Surrogate-model predictions

wurtzite AlN, Nb_Al substitution next to a titanium atom occupying an aluminum site by ML-HSE06 => E_B (neutral) 0.63 eV
wurtzite GaN, Cd-on-Ga substitution and one N atom in an interstitial position side by side by ML-estimated HSE06 (remark: shallow levels aren't counted) => E_C − ε(+1/0) 2.24 eV
B4 ZnO, Se_O-Na_i pair by estimated HSE06 => neutral-state association energy 0.17 eV
rock-salt MgO, one F atom in place of a host O atom with substitutional Ge on the Mg site as its nearest neighbour by estimated HSE06 (remark: shallow levels aren't counted) => +1/-1 charge-state transition energy above the VBM 5.51 eV
YF3 (space group Pnma), Hf interstitial carrying total charge +4, orthorhombic by ML-HSE06 => migration enthalpy 2.27 eV
β-Si3N4, one Mg atom in place of a host Si atom and one Cr atom in an interstitial position on neighbouring sites by ML-estimated HSE06 (remark: shallow levels aren't counted) => transition level below conduction band (+1/0) 4.73 eV
diamond, Be_i defect as a nearest neighbour of the Be interstitial by ML-predicted HSE06 => association energy for Be_i(0) + Be_i(0) → Be_i–Be_i(0) 1.36 eV
In0.5Ga0.5As, with In and Ga in alternate (001) planes (the real alloy is mostly random), Mg_In-Te_As complex by ML-HSE06 => E_B (neutral) 1.05 eV
β-Ga2O3 (space group C2/m), interstitial Li next to interstitial N by estimated HSE06 => stabilization energy of the pair in Li_i(+1) + N_i(+1) → Li_i–N_i(+2) -0.11 eV
Ge, Br_int in charge state +3, diamond-cubic by estimated HSE06 => migration barrier 1.81 eV
SiC (space group P63mc), I migration by the vacancy mechanism, 4H, on Si's site, paired with a vacancy of Si, charge +1 by surrogate HSE06 => diffusion barrier 6.09 eV
CaF2 (space group Fm-3m), complex of tungsten substituting for calcium and yttrium on the calcium site by estimated HSE06 (remark: shallow levels aren't counted) => transition level above valence band (-1/-2) 8.66 eV
zircon, ZrSiO4, nearest-neighbor pair of an Y_Zr substitution and B replacing a Si atom by estimated HSE06 => energy gain upon B_Si(+1) + Y_Zr(0) → B_Si–Y_Zr(+1) 0.95 eV
crystalline InGaZnO4, with Ga and Zn ordered in rows, 1NN complex of an extra O atom between lattice sites with the Sc-on-Zn substitution by ML-HSE06 => binding energy (Fermi level at mid-gap) 0.23 eV
AlAs, Ta interstitial with charge +2, zinc-blende by ML-estimated r2SCAN => migration barrier 1.98 eV
BN (space group F-43m), W_B substitutional defect in the first coordination shell of substitutional Zr on the B site by surrogate HSE06 (remark: shallow levels aren't counted) => E(0/-1) − E_VBM 5 eV
bixbyite In2O3, mobile interstitial Co, q = +1 by estimated HSE06 => long-range migration barrier 0.79 eV
cubic GaAs, interstitial Ga atom paired with a single Fe interstitial at nearest-neighbour distance by surrogate HSE06 => binding energy (positive if they attract) (Fermi level at mid-gap) 0.31 eV
monoclinic HfO2 (space group P21/c), one Nb atom in place of a host Hf atom next to the Ta-on-Hf substitution by ML-estimated HSE06 (remark: shallow levels aren't counted) => transition level above valence band (+1/0) 4.25 eV
α-Al2O3, Hf atom occupying an Al site paired with an extra, interstitial Cu atom by ML-estimated HSE06 => binding energy, neutral complex from neutral partners 2.36 eV
alpha-quartz GeO2 (space group P3121), N on O's site next to Zn on Ge's site by ML-predicted HSE06 => pair binding energy (N_O(+2) + Zn_Ge(+1) → N_O–Zn_Ge(+3)) 3.58 eV
cubic Y2O3 (space group Ia-3), C_O-Zr_Y complex by surrogate HSE06 => energy released by the reaction C_O(+4) + Zr_Y(+1) → C_O–Zr_Y(+5) -0.57 eV
orthorhombic Si2N2O, Ag on Si's site next to C on N's site by ML-HSE06 => association energy for Ag_Si(-3) + C_N(-1) → Ag_Si–C_N(-4) -1.95 eV
zinc-blende ZnSe, Ti in interstitial configuration with charge +4 by surrogate r2SCAN => migration energy 1.77 eV
InP (space group F-43m), Zr atom at an interstitial site carrying total charge 0, zinc-blende by estimated r2SCAN => energy barrier for diffusion (excluding formation) 1.33 eV
m-ZrO2, Ba on Zr's site next to C on O's site by ML-estimated HSE06 => energy released by the reaction Ba_Zr(-2) + C_O(+4) → Ba_Zr–C_O(+2) 3.06 eV
alpha-SnO (space group P4/nmm), Ta_Sn-Ti_Sn complex by ML-estimated HSE06 => defect-pair binding energy for Ta_Sn(+1) + Ti_Sn(0) → Ta_Sn–Ti_Sn(+1) 0.01 eV
WSe2, P_int(+1), bulk 2H by surrogate r2SCAN => kinetic barrier to long-range diffusion 1.13 eV
tetragonal SrTiO3, one Mo atom in place of a host Ti atom paired with substitutional W on the Ti site at nearest-neighbour distance by ML-predicted HSE06 (remark: shallow levels aren't counted) => +3/+2 level, VBM-referenced 2.87 eV
α-quartz SiO2, C_O substitution next to Nb substituting for Si by estimated HSE06 (remark: shallow levels aren't counted) => transition level above valence band (0/-1) 4.54 eV
2H-MoS2, nearest-neighbor pair of a H_i interstitial and beryllium at a molybdenum site by estimated HSE06 => binding energy (positive if they attract) (Be_Mo(-2) + H_i(0) → Be_Mo–H_i(-2)) 1.76 eV
zinc-blende GaP, nearest-neighbour pair of N occupying one P site and the Sn-on-Ga substitution by estimated HSE06 (remark: shallow levels aren't counted) => 0/-1 level relative to the VBM 1.98 eV